Estimates, from a fitted model

For each compound: ML-estimated volume per atom [Å³/atom]; ML-estimated bulk modulus [GPa]; ML-estimated melting temperature [kelvins]; ML-estimated linear thermal expansivity [10⁻⁶/K]; ML-estimated Debye temperature [K]
GdCuZn: 19.40 68 1088 15.8 232
Ti₂Ge: 16.18 134 2191 10.7 484
NaErP₄O₁₂: 12.84 58 1195 13.3 447
Ni₆SiC₄: 9.54 194 1379 10.8 436
Sr₅In₉: 29.9 37.8 1210 19.3 219
S₃Sr₅P₆O₂₅ (C2/c, #15): 13.19 63 1278 16.3 406
Li₃CoO₃: 9.34 81 1318 17.5 555
Fe₂Te₄O₁₂F (P1̄, #2): 13.61 67 1088 10.7 333
Sr3MgP2O9: 12.66 104 1770 12.5 508
CaV4Cd3O12: 11.01 193 1731 10.2 529
Mo3H15Ir3C3SO3: 9.89 49.0 715 17.7 285
NbBrCl8O: 27.4 9.3 328 31.3 146
Yb2Te4SeO14: 14.88 52 1205 13.0 282
Eu₂PbI₂: 39.2 18.8 1123 25.5 120
RbLiHg₂S₃: 25.0 27.5 921 22.8 163
CsFeI₃: 38.9 13.4 805 30.5 108
NH₆SiCoC₂Cl₂: 12.46 15.7 484 23.3 284
Cs₂.₄₄K₁.₅₆ZnW₃O₁₂: 19.22 30.4 1135 23.1 211
NaPrTe₂O₆: 15.91 47.3 1211 17.8 274
K₃ScO₄F₃: 15.72 38.0 1016 30.8 334
CoMn₂B₂O₆: 10.09 132 1486 9.4 525
LaPd0.9Cu0.1P (P63/mmc): 20.7 99 1638 12.7 283
caesium pertechnetate (CsTcO₄): 20.6 16.9 816 43.4 170
Al₂FeS₄: 19.05 59 1482 10.1 366